Approximate values from a learned model for real and hypothetical materials

formula & space group & theory & effective mass of electrons [m₀] \\
\hline
BaAl₂S₄ & Cccm & ML-r2SCAN meta-GGA & 0.66 \\
SiGe₂Se₃S₄ & R3 & ML-r2SCAN+rVV10 & 0.75 \\